Learned estimates of DFT results (not simulated directly):

When the (0001) surface of Cs3VPa2O9 (P63/mmc) is calculated with ML-r2SCAN, the estimated band gap energy at the crystal face is 1.82 eV.
When the (110) face of K2NaMnF6 (No. 139) is calculated with ML-r²SCAN+U, the estimated band gap energy at the crystal face is 1.31 eV.